ML estimates for real and hypothetical materials.

Q: What does ML-r2SCAN give for KHF2 (space group I4/mcm) (remark: without LO-TO splitting)?
A: The highest-frequency Γ mode without LO–TO splitting is 1393 cm^-1.

Q: What does ML-r2SCAN give for tetragonal BeAg2SiS4 (space group I-42m)?
A: The electron band mass is 0.29 mₑ.